Machine-learning estimates for possibly hypothetical materials (not calculations):

cubic ruthenium aluminide (110)/tetragonal calcium tungstate (112) by ML-r²SCAN+rVV10 with HSE06 band edges (remark: this method failed a lab check) => φBn 1.29 eV
cubic CoGa(110)/rhombohedral chromium tribromide (0001) by ML-r²SCAN+rVV10 with HSE06 band edges (remark: this method failed a lab check) => φBn 0.73 eV
tetragonal iron platinum (001)/cubic strontium sulfide (100) by ML-r²SCAN+rVV10 with HSE06 band edges (remark: this method failed a lab check) => φBn 0.85 eV
hexagonal osmium(10-11)/trigonal CaZn2As2(0001) by ML-r²SCAN+rVV10 with HSE06 band edges (remark: this method failed a lab check) => φBn 0.52 eV
I4/mcm Ta2B(101) on R-3c CaCO3(10-11) by ML-r²SCAN+rVV10 with HSE06 band edges (remark: this method failed a lab check) => φBn 2.50 eV
cubic aluminum(111)/trigonal bismuth phosphate (10-10) by ML-r²SCAN+rVV10 with HSE06 band edges (remark: this method failed a lab check) => φBn 1.48 eV
Im-3m K(100) on Pnnm InS(010), fit 2 by ML-r²SCAN+rVV10 with HSE06 band edges (remark: this method failed a lab check) => φBn 0.46 eV
P63/mmc Sm(0001) on F-43m GaP(110) by ML-r²SCAN+rVV10 with HSE06 band edges (remark: this method failed a lab check; 4f levels left out) => φBn 1.17 eV
cubic iridium(100)/tetragonal zinc phosphide (001) by ML-r²SCAN+rVV10 with HSE06 band edges (remark: this method failed a lab check) => φBn 0.79 eV
hexagonal titanium(10-10)/orthorhombic BaCu4S3(010) by ML-r²SCAN+rVV10 with HSE06 band edges (remark: this method failed a lab check) => φBn -0.09 eV
tetragonal tin(100)/cubic lithium antimonide (100) by ML-r²SCAN+rVV10 with HSE06 band edges (remark: this method failed a lab check) => φBn 1.00 eV
Pm-3m TmTl(110) on Cmcm BaPdS2(010) by ML-r²SCAN+rVV10 with HSE06 band edges (remark: this method failed a lab check; 4f levels left out) => φBn -0.03 eV
orthorhombic dicobalt silicide (100)/tetragonal copper gallium diselenide (110) by ML-r²SCAN+rVV10 with HSE06 band edges (remark: this method failed a lab check) => φBn 0.54 eV
tetragonal copper dialuminide (110)/tetragonal Zr3GeO8(001) by ML-r²SCAN+rVV10 with HSE06 band edges (remark: this method failed a lab check) => φBn 0.99 eV
P4/nmm ZrSiSe(001) on C2/c ZnSiO3(010) by ML-r²SCAN+rVV10 with HSE06 band edges (remark: this method failed a lab check) => φBn 1.96 eV
cubic silver(100)/rhombohedral zinc hexafluorostannate (01-12) by ML-r²SCAN+rVV10 with HSE06 band edges (remark: this method failed a lab check) => φBn 0.01 eV